Calculated results with some random noise added

## o-HfO2 in Pca21, nearest-neighbor pair of substitutional Si on the Hf sublattice and an Al atom occupying a Hf site
approximate HSE06 results
remark: the host may rearrange around Al_Hf–Si_Hf(+1)
complex binding energy, Al_Hf(0) + Si_Hf(+1) → Al_Hf–Si_Hf(+1): 0.86 eV

## diamond cubic Si, Sn_Si substitutional defect directly beside Te on the Si sublattice
approximate HSE06 results
complex binding energy, Sn_Si(0) + Te_Si(+2) → Sn_Si–Te_Si(+2): 0.43 eV

## 4H-SiC, N interstitial directly beside S on the C sublattice
approximate HSE06 results
remark: N_i can rearrange into a lower defect
binding energy (positive if they attract) (S_C(0) + N_i(-1) → S_C–N_i(-1)): 0.29 eV

## wurtzite GaN, As_N-Be_Ga pair
approximate HSE06 results
remark: As_N–Be_Ga can rearrange into a lower defect
binding energy of the +1 complex: 1.98 eV